Output of a DFT surrogate for materials that may not exist

crystal  symmetry  system  theory  remark  result
silver antimony sulfide (AgSbS2)  C2/c, No. 15  silicon atom occupying a sulfur lattice site  ML-r2SCAN with HSE06 band edges  further charges may be stable  (0/−) CTL above the VBM 1.0 eV
amorphous Ag10Te55S35  -  -  ML-r2SCAN+rVV10  a learned potential made the glass  formation energy E_f 0.1 eV/atom
Sc4Ta6Ti6In4N3  R32  -  ML-r²SCAN  -  estimated bandgap energy 0.0 eV
ThNCl  P-1  -  ML-HSE06  -  estimated bandgap energy 3.6 eV
KP3I4  P21/c, No. 14  -  ML-r2SCAN+rVV10  -  bulk modulus B 11 GPa
Li14Zn3Ge7Te8O48  P-1  -  ML-r²SCAN  -  m_e* 0.5 m0
RbGaSe3  P21/c, No. 14  -  ML-r2SCAN and r2SCAN+rVV10  -  static ε_r 9
InTi2Ni9  P4/mmm  -  ML-r²SCAN  -  intraband plasma frequency 2.4 eV
Ge26As16Te50Se8 glass  -  -  ML-r2SCAN+rVV10  a learned potential made the glass  modulus of elasticity in tension 21 GPa
zirconia–GaIr interface  -  -  ML-r²SCAN  a learned potential made the glass  work of separation with slabs frozen at the interface geometry 1.4 J/m²
BL ZrSeS  -  -  ML-r2SCAN+rVV10  this method failed a lab check  reversible work of separation per unit interface area 0.28 J/m²
Cd4Te3S  Pmm2, No. 25  (100)-oriented surface  ML-r²SCAN  -  surface formation energy 0.3 J/m²